# Neural-network predictions for materials that may not exist

When Si-Mg-Sr-O glass (cation ratio Si:Mg:Sr = 52:25:23) is calculated with ML-HSE06 hybrid DFT (remark: a learned potential made the glass), the estimated gap with tail states is 5.4 eV.
When Si₂₂.₅Al₁₄.₅Sc₁.₁O₄₈.₂N₁₃.₆ glass is calculated with ML-r2SCAN meta-GGA (remark: a learned potential made the glass), the estimated gap with tail states is 3.5 eV.
We ran ML-r2SCAN+D3 on amorphous Ga27Si4Se58Te11 (remark: a learned potential made the glass) and found that its estimated gap without tail states is 1.5 eV.
When arsenic-tellurium-selenium glass (60 at.% As, 28 at.% Te and 12 at.% Se) is calculated with ML-HSE06 hybrid DFT (remark: a learned potential made the glass), the estimated gap without tail states is 1.5 eV.
When amorphous La58Mg27Si15 oxynitride with 23% N is calculated with ML-r2SCAN meta-GGA (remark: a learned potential made the glass), the estimated gap with tail states is 2.7 eV.
When silicon-antimony-selenium glass (18 at.% Si, 18 at.% Sb and 64 at.% Se) is calculated with ML-HSE06 hybrid DFT (remark: a learned potential made the glass), the estimated gap without tail states is 2.5 eV.
When La/Ti-doped SiO₂ glass (13 cation % La and 4 cation % Ti) is calculated with ML-r2SCAN meta-GGA (remark: a learned potential made the glass), the estimated gap with tail states is 3.9 eV.
When germanium-silicon-tellurium glass (22 at.% Ge, 26 at.% Si and 52 at.% Te) is calculated with ML-HSE06 hybrid DFT (remark: a learned potential made the glass), the estimated gap without tail states is 1.5 eV.
We ran ML-HSE06 hybrid DFT on amorphous As31Sb4Se49Te16 (remark: a learned potential made the glass) and found that its estimated gap without tail states is 1.8 eV.
We ran ML-r2SCAN meta-GGA on amorphous Se60Ti31Sr9 oxide (remark: a learned potential made the glass) and found that its estimated gap with tail states is 2.8 eV.
When germanium-antimony-tellurium-selenium glass (24 at.% Ge, 16 at.% Sb, 20 at.% Te and 40 at.% Se) is calculated with ML-r2SCAN+D3 (remark: a learned potential made the glass), the estimated gap without tail states is 1.3 eV.
When Si-Sc-Mg-O glass (cation ratio Si:Sc:Mg = 56:35:9) is calculated with ML-HSE06 hybrid DFT (remark: a learned potential made the glass), the estimated gap with tail states is 5.6 eV.
We ran ML-r2SCAN+D3 on magnesium-gallium-germanium-sulfur glass (21 at.% Mg, 9 at.% Ga, 8 at.% Ge and 62 at.% S) (remark: a learned potential made the glass) and found that its estimated gap without tail states is 2.4 eV.
We ran ML-r2SCAN+D3 on amorphous Ge18Al13Se69 (remark: a learned potential made the glass) and found that its estimated gap without tail states is 1.7 eV.
When Al-Si-Ti-Sr-O glass (cation ratio Al:Si:Ti:Sr = 38:27:20:15) is calculated with ML-HSE06 hybrid DFT (remark: a learned potential made the glass), the estimated gap with tail states is 4.7 eV.
When Si₁₆.₇Y₁₂.₈La₉.₃O₅₀.₁N₁₁ glass is calculated with ML-HSE06 hybrid DFT (remark: a learned potential made the glass), the estimated gap with tail states is 4.5 eV.
We ran ML-r2SCAN+D3 on arsenic-antimony-selenium glass (10 at.% As, 25 at.% Sb and 65 at.% Se) (remark: a learned potential made the glass) and found that its estimated gap without tail states is 1.2 eV.
We ran ML-HSE06 hybrid DFT on amorphous Si52Mo48 oxynitride with 12% N (remark: a learned potential made the glass) and found that its estimated gap with tail states is 3.3 eV.
When hafnium-gallium-germanium-arsenic-sulfur glass (36 at.% Hf, 14 at.% Ga, 29 at.% Ge, 12 at.% As and 9 at.% S) is calculated with ML-r2SCAN+D3 (remark: a learned potential made the glass), the estimated gap without tail states is 2.2 eV.
We ran ML-r2SCAN+D3 on gallium-germanium-antimony-selenium glass (16 at.% Ga, 11 at.% Ge, 48 at.% Sb and 25 at.% Se) (remark: a learned potential made the glass) and found that its estimated gap without tail states is 1.2 eV.
We ran ML-HSE06 hybrid DFT on amorphous Si9Ge9As3Te79 (remark: a learned potential made the glass) and found that its estimated gap without tail states is 1.3 eV.
We ran ML-HSE06 hybrid DFT on germanium-silicon-antimony-selenium glass (34 at.% Ge, 9 at.% Si, 22 at.% Sb and 35 at.% Se) (remark: a learned potential made the glass) and found that its estimated gap without tail states is 1.5 eV.
We ran ML-HSE06 hybrid DFT on silicon-selenium glass (62 at.% Si and 38 at.% Se) (remark: a learned potential made the glass) and found that its estimated gap without tail states is 2.2 eV.
When amorphous Sb43Si6Te41S10 is calculated with ML-r2SCAN+D3 (remark: a learned potential made the glass), the estimated gap without tail states is 1.1 eV.
We ran ML-r2SCAN+D3 on germanium-silicon-arsenic-selenium glass (25 at.% Ge, 17 at.% Si, 20 at.% As and 38 at.% Se) (remark: a learned potential made the glass) and found that its estimated gap without tail states is 1.5 eV.
When Si₂₃.₇Sc₁₅.₈O₃₉.₃N₂₁.₂ glass is calculated with ML-HSE06 hybrid DFT (remark: a learned potential made the glass), the estimated gap with tail states is 4.2 eV.
We ran ML-r2SCAN meta-GGA on Si-Al-Mg-O glass (cation ratio Si:Al:Mg = 54:29:17) (remark: a learned potential made the glass) and found that its estimated gap with tail states is 4.4 eV.
When amorphous Al42Y30Si28 oxide is calculated with ML-r2SCAN meta-GGA (remark: a learned potential made the glass), the estimated gap with tail states is 4.5 eV.
When amorphous S73Pt27 oxynitride with 17% N is calculated with ML-r2SCAN meta-GGA (remark: a learned potential made the glass), the estimated gap with tail states is 2.4 eV.
We ran ML-r2SCAN meta-GGA on Si₂₈.₄Ta₅.₉La₂.₆O₃₈.₅N₂₄.₆ glass (remark: a learned potential made the glass) and found that its estimated gap with tail states is 2.5 eV.
We ran ML-r2SCAN+D3 on gallium-silicon-arsenic-tellurium glass (14 at.% Ga, 10 at.% Si, 48 at.% As and 28 at.% Te) (remark: a learned potential made the glass) and found that its estimated gap without tail states is 1.3 eV.
When Si₁₆.₄Ta₁₄.₃Al₅O₄₀.₅N₂₃.₈ glass is calculated with ML-HSE06 hybrid DFT (remark: a learned potential made the glass), the estimated gap with tail states is 3.4 eV.